However they are worded, all statements below give machine-learned estimates of the named method's results, not calculations or measurements. Some random noise has been added.

Result for Cu(001) on V2O5(001) with 3.3 atoms of boron per square nanometre where the two meet (remark: not checked against measurements), ML-estimated DFT (r2SCAN) level, interfacial work of separation: about 0.92 J/m².
ML-estimated DFT (r2SCAN) predicts the interfacial segregation energy (energy at the preferred interface site, taking the semiconductor interior as zero) for the zinc-on-Ge substitution placed at the ErSi-on-Ge(001) interface (remark: an idealized interface) to be about -1.1 eV.
Next is an overlayer of Cr(110) on WB(112) with chromium at 7.8 atoms per nm² at the buried interface (remark: this method has passed no lab check, and failed one on pairs that react), where ML-estimated r2SCAN+rVV10 puts the relaxed interfacial work of separation at 3.4 J/m².
Note on the Y-Pd pair (Y_Ge–Pdᵢ) in germanium: E_bind for neutral defects (positive means attraction) with ML-estimated hybrid DFT (HSE06) is about 1.9 eV.
In the ML-estimated hybrid DFT (HSE06) description of the antimony-gold pair (Sb_Si–Au_i) in diamond cubic silicon (Fd-3m, cubic), the pairing energy (positive = bound) for neutral defects is about 0.8 eV.
Note on MoSi2(001) covered first with nitrogen at a dose of 1.4e15 cm^-2 and then with Pb(111) (remark: this method has passed no lab check, and failed one on pairs that react): work of separation (relaxed separated slabs minus the joined interface, per unit area, with the impurity on its preferred side) with ML-estimated r2SCAN+rVV10 is 0.9 J/m².
Note that the ML-estimated hybrid DFT (HSE06) binding energy of the complex (positive = bound) for neutral defects for H on N's site next to interstitial Fe in BN (F-43m) is 5.81 eV.
In ML-estimated r2SCAN+rVV10, the relaxed work of adhesion associated with an overlayer of Sn(100) on C49-structured TiSi2(001) with 13.7 atoms/nm² of chlorine at the buried interface (remark: this method has passed no lab check, and failed one on pairs that react) is 1.3 J/m².
Estimated association energy for neutral defects (> 0 is attractive) for a titanium–chromium defect pair (Ti_Si–Cr_i) in silicon-I (ML-estimated hybrid DFT (HSE06)): about 1.67 eV.
The ML-estimated hybrid DFT (HSE06) number for the interstitial binding energy (relative to the existing neutral cluster and a distant neutral interstitial, positive if bound) of the vacancy-centred SiV cluster in Ge with an extra palladium atom between lattice sites attached is 3.6 eV.
This section concerns Ga on Si's site next to interstitial Hf in zinc-blende SiGe (F-43m, an ordered alloy), whose binding energy (positive if they attract) (between neutral defects) in ML-estimated hybrid DFT (HSE06) is about 1.4 eV.
The ML-estimated hybrid DFT (HSE06) result for the binding energy of the complex (energy released on pairing) for neutral pair from neutral constituents of a defect pair of strontium incorporated on the indium sublattice and palladium in an interstitial position in CuAu-I ordered In₀.₅Ga₀.₅As (an ordered alloy) is 1.4 eV.
The table lists the ML-estimated hybrid DFT (HSE06) binding energy E_b for neutral defects (energy cost of separating the pair) for the Cᵢ–Feᵢ complex in zinc-blende SiGe (an ordered alloy) as 1.7 eV.
